Surrogate-model predictions

SrTiN2(001) grown on SrMoO4(001) by surrogate r2SCAN+rVV10 → interface separation energy 0.81 J m-2
TaN(10-10) [P-6m2] grown on BaZrO3(100) by surrogate r2SCAN+rVV10 (remark: this method failed a lab check: work of separation) → interface separation energy 1.7 J m-2
B6O(01-12) grown on BaSrTi2O6(100) [perovskite (110)] by surrogate r2SCAN+rVV10 → interface separation energy 2.16 J m-2
AuSn4(001) grown on Be(0001) by surrogate r2SCAN+rVV10 → interface separation energy 1.33 J m-2
I4/mcm Mo2B(001) on I41/a SrWO4(001) by surrogate r2SCAN+rVV10 (remark: this method failed a lab check: work of separation) → interface separation energy 1.61 J m-2
Pd(100) grown on Sm2O2S(0001) by surrogate r2SCAN+rVV10 (remark: this method failed a lab check: work of separation) → interface separation energy 1.56 J m-2
Pd(110) grown on GeSe(100) by surrogate r2SCAN+rVV10 (remark: this method failed a lab check: work of separation) → interface separation energy 2.6 J m-2
ScGe2(021) grown on orthorhombic SrZrO3(001) by surrogate r2SCAN+rVV10 (remark: this method failed a lab check: work of separation) → interface separation energy 1.13 J m-2
PbSb2O6(10-12) grown on Rb3AuO(100) by surrogate r2SCAN+rVV10 → interface separation energy 1.29 J m-2
Ir(110) grown on RbSmO2(10-14) by surrogate r2SCAN+rVV10 (remark: this method failed a lab check: work of separation) → interface separation energy 1.63 J m-2
Ti2AlN(0001) grown on CaAg(001) by surrogate r2SCAN+rVV10 → interface separation energy 2.45 J m-2
CuZn(110) on TeO2(101) (paratellurite structure) by surrogate r2SCAN+rVV10 (remark: this method failed a lab check: a work of adhesion's change between two substrates) → work of interfacial separation per unit area 0.72 J m-2
Fm-3m Pt(100) on I-42m Ag2ZnSnS4(001) by surrogate r2SCAN+rVV10 (remark: this method failed a lab check: work of separation) → interface separation energy 1.61 J m-2
Co2MnSi(111) grown on Ti5Si4(100) by surrogate r2SCAN+rVV10 → interface separation energy 4.58 J m-2
PrH2(110) grown on ZnAl2O4(100) by surrogate r2SCAN+rVV10 (remark: this method failed a lab check: work of separation) → interface separation energy 2.49 J m-2
Fm-3m NaI(100) on Pm-3m KZnF3(100) by surrogate r2SCAN+rVV10 → interface separation energy 0.44 J m-2
LiPd(10-11) grown on YCu5(10-10) by surrogate r2SCAN+rVV10 → interface separation energy 2.39 J m-2
CoPt(001) grown on LaPt2(111) by surrogate r2SCAN+rVV10 → interface separation energy 3.6 J m-2
MgTi2O5(110) grown on GeAsSe(001) by surrogate r2SCAN+rVV10 → interface separation energy 0.35 J m-2
RbBr(100) grown on OsSb2(101) by surrogate r2SCAN+rVV10 → interface separation energy 0.41 J m-2
Fm-3m Li3Sb(111) on Fm-3m ThO2(111) by surrogate r2SCAN+rVV10 → interface separation energy 0.62 J m-2
t-HfO2(100) grown on SnSe(010) [Cmcm] by surrogate r2SCAN+rVV10 → interface separation energy 0.67 J m-2
ThRh3(100) grown on Pd3Sn(100) by surrogate r2SCAN+rVV10 → interface separation energy 4.45 J m-2
I-42d AgAlTe2(103) on P63/mmc InGaO3(0001) by surrogate r2SCAN+rVV10 → interface separation energy 1.3 J m-2